# Surrogate-model predictions for known or invented materials (not first-principles results)

Within ML-r2SCAN+rVV10, Pb and O on each other's sites in PbTiSnO6 in P42nm (charge: 0) is found to have an energy to exchange two nearby atoms of 7.61 eV.
Within ML-r²SCAN, the Ta–Zr antisite pair in ZrTa3N4 in Pm-3m (charge: 0) is found to have an energy to exchange two nearby atoms of -0.42 eV.